Machine-learning estimates for known or invented materials:

With ML-r²SCAN+rVV10 with HSE06 band edges, we obtain for a V_{Te} center in tetragonal InMg2AgTe4 in I-42m (remark: further charges may be stable) a (0/1-) charge transition level above the VBM of 1.8 eV.
With ML-r²SCAN with HSE06 band edges, we obtain for an I_{Te} center in orthorhombic CdCu2SiTe2S2 in Fmm2 (remark: further charges may be stable) a (0/1-) charge transition level above the VBM of 1.2 eV.
Calculations on an Ag_{Zn} center in tetragonal AlZn2AgSe4 in I-42m with ML-HSE (remark: further charges may be stable) yield a (0/1-) charge transition level above the VBM of 0.5 eV.
With ML-HSE, we obtain for a N_{Ti} center in monoclinic Ti3O3N2 in Cm (remark: further charges may be stable) a (0/1-) charge transition level above the VBM of 1.8 eV.
Calculations on Na vacancy in Na2UF8 in I4/mmm with ML-HSE (remark: further charges may be stable) yield a (0/1-) charge transition level above the VBM of 1.1 eV.
Calculations on an As_{Te} center in tetragonal GaInCuAgTe4 in I-4 with ML-r²SCAN+rVV10 with HSE06 band edges (remark: further charges may be stable) yield a (0/1-) charge transition level above the VBM of 0.1 eV.
Calculations on an Al_{Hf} center in tetragonal Hf2ON2 in I4/mmm with ML-HSE (remark: further charges may be stable) yield a (0/1-) charge transition level above the VBM of 0.2 eV.
With ML-r²SCAN+rVV10 with HSE06 band edges, we obtain for a Cl_{S} center in triclinic As2S3 in P-1 (remark: further charges may be stable) a (0/1-) charge transition level above the VBM of 1.6 eV.